Output of a DFT surrogate.

With ML-r²SCAN, we obtain for crystalline CuNb/amorphous Al2O3, interfacial oxygen 7 nm⁻² (remark: a learned potential made the glass; this method failed a lab check) an effective work function of 4.7 eV.